Estimates for ideal, clean interfaces

## Pca21 PtGeSe(010) on Fm-3m SrO(100)
surrogate r²SCAN+rVV10 results
work of separation per unit area: 0.46 J/m2

## YSi(010)/BaTe2(100)
surrogate r²SCAN+rVV10 results
remark: this method failed a lab check: work of separation
work of separation per unit area: 1.5 J/m2